| Compound | Symmetry | System | Method | Remark | Result |
|---|---|---|---|---|---|
| P22Ge30Se48 glass | - | - | ML-r2SCAN+rVV10 | a learned potential made the glass | Young modulus 24.6 GPa |
| Mn6CoSi2Ag2Pt4 | P3m1 | - | ML-DFT-r2SCAN | - | shear modulus 46.1 GPa |
| Zr4Zn2Pt | C2/m | (31-1) face | ML-RPBE | - | RPBE ΔE_ads(*H) -0.92 eV |
| Re(10-10)/AcBr3(10-10) | - | - | ML-r2SCAN+rVV10 with HSE06 band edges | this method failed a lab check | n-type SBH 1.58 eV |
| MoO3 | P21/m | 300 K | ML-r2SCAN+rVV10 | - | phonon thermal conductivity of the isotopically pure crystal 9.1 W/m-K |
| C19H15ZrAs2Se | P-1 | - | ML-r2SCAN+rVV10 | - | effective mass of holes 7.1 mₑ |
| AgNbO3/CaGe0.5Sn0.5O3 heterojunction, coherently strained to (001)-oriented LaAl0.75Sc0.25O3 | - | - | an ML model of a dielectric-dependent hybrid with spin–orbit coupling | this method failed a lab check | band offset VBM(AgNbO3) − VBM(CaSn0.5Ge0.5O3) 1.67 eV |
| Na4GeO4 | P-1 | substitutional nitrogen impurity at the oxygen site | ML-DFT-HSE06 | further charges may be stable | ε(0/−1) − Ev 3.16 eV |
| I4mm BaSrTi2O6(100) [perovskite (110)] on F-43m CuI(110) | - | - | ML-r2SCAN+rVV10 | this method failed a lab check | separation work 0.60 J m-2 |
| NaIn2Sb | Cmcm | - | ML-r2SCAN+rVV10 | - | bulk elastic modulus 30.8 GPa |
| KNa2As | F222 | - | ML-DFT-r2SCAN | - | static k value 13.8 |
| Na2AuSiSe4 | I-42m | - | ML-r2SCAN+rVV10 | - | formation energy -0.68 eV atom⁻¹ |
| Li20Si5Bi6Sb4Te5 | P21 | - | ML-r2SCAN+rVV10 | - | shear modulus 19.9 GPa |
| CsMnIrH6 | P6322 | (10-11) surface | ML-r2SCAN+rVV10 | - | surface formation energy 0.35 J m-2 |
| CoGa3(001)/LiH(100) | - | - | ML-r2SCAN+rVV10 with HSE06 band edges | this method failed a lab check | n-type SBH 1.62 eV |
| SrIn2Si2O8 | P-1 | 300 K | ML-DFT-r2SCAN | - | phonon thermal conductivity of the isotopically pure crystal 2.30 W/m-K |
| Na2(CO3)Cl2 | P4/mbm | - | ML-DFT-HSE06 | - | predicted bandgap energy 5.02 eV |
| Ti3Rh3W | I4mm | - | ML-DFT (LDA) | - | shear modulus 73 GPa |
| I222 Ag2BaSnSe4(001) on F-43m GaAs(100), fit 2 | - | - | ML-r2SCAN+rVV10 with HSE06 band edges | - | band offset VBM(Ag2BaSnSe4) − VBM(GaAs) 0.46 eV |
| amorphous Hf62N31Zr7 oxide | - | - | ML-r2SCAN+rVV10 | a learned potential made the glass | energy of formation -3.17 eV atom⁻¹ |
| Ca3In2Br8 | C2/m | - | ML-DFT-HSE06 | - | predicted bandgap energy 4.32 eV |
| C18H16 | C2/c | - | ML-DFT-HSE06 | - | predicted bandgap energy 4.01 eV |
| P-6m2 TaN(10-11) on I4mm Te2ZrHfO6(110) [perovskite (100)] | - | - | ML-r2SCAN+rVV10 | this method failed a lab check | separation work 3.64 J m-2 |
| NaAsS | Pnma | (100) surface, from the bulk band edges | ML-DFT-r2SCAN | - | valence band maximum below the vacuum level 3.94 eV |
| BaSr2MnS4 | Cmcm | strontium antisite on the barium site | ML-r2SCAN with HSE06 band edges | further charges may be stable | ε(0/−1) − Ev 3.13 eV |
| V3Si(111) on a Bi2Ru2O7(111) substrate, lattice match 2 | - | - | ML-r2SCAN+rVV10 | this method failed a lab check | separation work 4.84 J m-2 |
| Rh4OBr11 | P2 | - | ML-r2SCAN+U | - | conduction-band effective mass 8.4 mₑ |
| Lu5Si3 on AlGaN2(10-10) | - | - | ML-DFT-r2SCAN | - | interface energy E_int -0.07 J m-2 |
| Ra4Cu2Sc2O9 | Fmmm | - | ML-DFT-r2SCAN | - | conduction-band effective mass 6.4 mₑ |
| SrRhF6 | R-3 | - | ML-DFT-r2SCAN | - | effective mass of holes 14.8 mₑ |
| MgAs4(101) on a ScAl3N4(010) [wurtzite (11-20)] substrate | - | - | ML-r2SCAN+rVV10 | this method failed a lab check | separation work 1.04 J m-2 |
| amorphous As30Ge16Si10Se35Te9 | - | - | ML-r2SCAN+D3 | a learned potential made the glass | predicted band gap excluding tail states 1.46 eV |